crystal, symmetry, case, theory, remark, result
Bi₂Sn₂Te₂S₃, "P3̄m1, No. 164", (0001) surface plane, ML-r²SCAN+rVV10, -, ionization potential (IP) 5.22 eV
Si₃(BO₃)₄, "I4̄3d, No. 220", -, ML-DFT-r2SCAN, -, formation enthalpy -2.74 eV per atom
Zn₄PdPtSe₄, "C2/m, No. 12", (001) surface plane, ML-DFT-r2SCAN, -, specific surface energy 0.36 J m⁻²
LiCo₃Fe₇GeO₁₆, "R3m, No. 160", -, ML-r²SCAN+U, -, predicted bandgap energy 1.18 eV
ZnBiO₂F, "P2₁/m, No. 11", "(100) surface plane, from the bulk band edges", ML-DFT-HSE06, -, ionization potential (IP) 6.90 eV
Ba₂SiTe₄, "C2/m, No. 12", "neutral vacant Te site, Te-rich chemical potentials", ML-r²SCAN+rVV10, -, defect formation energy 1.54 eV
monolayer SnS on Y(0001), -, -, ML-r²SCAN+rVV10, -, unrelaxed work of adhesion 4.32 J m⁻²
NaAu₃Ge, "Pa3̄, No. 205", -, ML-DFT-r2SCAN, -, predicted bandgap energy 0.00 eV
"PbGeO₃/Sr₀.₅Ca₀.₅Sn₀.₂₅Ti₀.₇₅O₃ heterostructure, coherently strained to (001)-oriented CaTiO₃", -, -, an ML model of a dielectric-dependent hybrid+SOC, this method failed a lab check, conduction band offset of Sr₀.₅Ca₀.₅Sn₀.₂₅Ti₀.₇₅O₃ with respect to PbGeO₃ 2.19 eV
strontium gehlenite (Sr₂Al₂SiO₇), -, -, ML-DFT-r2SCAN, -, effective mass of electrons 0.46 m_0
Ba₃Y₅In₂Cu₈Ni₁₂, "P2₁2₁2₁, No. 19", (101) surface plane, ML-DFT-r2SCAN, -, work function Φ 2.94 eV
amorphous B69H23N8 at 1.968 g/cm³, -, -, ML-r²SCAN+rVV10, a learned potential made the glass, formation energy per atom (E_form) -0.03 eV per atom
Ge₄Se₅, "P3̄m1, No. 164", (011̄2) surface plane, ML-r²SCAN+rVV10, -, specific surface energy 0.32 J m⁻²
SrZnB₂O₅, "P1̄, No. 2", -, ML-DFT-r2SCAN, -, effective mass of electrons 0.52 m_0
Y3Al2Si2, Immm, "Y and Al on each other's sites, charge: 0", ML-DFT-r2SCAN, -, E_f (close antisite pair) 3.07 eV
Ge(SO₃)₂, "P2₁/c, No. 14", Dy at the Ge position, ML-r²SCAN with HSE06 band edges, further charges may be stable; 4f levels left out, (0/−1) defect level above the top of the valence band 2.31 eV
platinous sulfide, "P4₂/m, No. 84", Li interstitial, ML-r²SCAN with HSE06 band edges, further charges may be stable, (+1/0) defect level above the top of the valence band 1.23 eV
Ac₄SnSb₂Te, "I4̄m2, No. 119", -, ML-r²SCAN+rVV10, -, plasma energy 1.17 eV
"CoAl on Si(001), with segregated In", -, -, ML-r²SCAN with HSE06 band edges, this method failed a lab check, Schottky barrier Φn 0.52 eV
BiCu₃SnS₄, "Pbca, No. 61", -, ML-r²SCAN+rVV10, -, shear modulus G 26.1 GPa
silicon(IV) selenide, "Ibam, No. 72", (110) surface plane, ML-DFT-r2SCAN, -, ionization potential (IP) 6.00 eV
GeNi₂Te₂, "Pnma, No. 62", "single Ni ↔ Ge site swap, charge: 0", ML-r²SCAN+rVV10, -, E_f (close antisite pair) 2.13 eV
MgZn₃S₄, "Pmn2₁, No. 31", -, ML-r²SCAN+rVV10, -, shear modulus G 29.2 GPa
Al(111) in contact with WO₃(010) (monoclinic tungsten trioxide structure), -, -, ML-r²SCAN+rVV10, this method failed a lab check, ideal work of separation (W_sep) 1.34 J m⁻²
"amorphous Te-Sb-Na (25 at.% Sb and 22 at.% Na, balance Te)", -, -, ML-r²SCAN+rVV10, a learned potential made the glass, elastic modulus 22.0 GPa
amorphous Fe29B14Ni53Ta4, -, -, ML-DFT-r2SCAN, a learned potential made the glass; the modulus is about 15% above a fully relaxed glass's, elastic modulus 142 GPa
Be in Cu at 900 K, -, -, ML-DFT-r2SCAN, -, grain boundary segregation free energy -0.39 eV
CaMnS₃, "Pnma, No. 62", -, ML-r²SCAN+U, -, effective mass of electrons 0.76 m_0
Sc2TiO5, C2/m, -, ML-r²SCAN+U, -, shear modulus G 68 GPa
monolayer BiOBr on AuIn2(111), -, -, ML-r²SCAN+rVV10 with HSE06 band edges, this method failed a lab check, Schottky barrier Φn -0.41 eV
NaSrBi, P-62m, -, ML-DFT-HSE06, -, predicted bandgap energy 0.80 eV
amorphous tantalum titanium barium oxide (Ta₀.₇₃Ti₀.₂₃Ba₀.₀₄O₂.₃₂₅), -, -, ML-r²SCAN with HSE06's shift, a learned potential made the glass; this method failed a lab check, predicted Eg (Tauc) 4.40 eV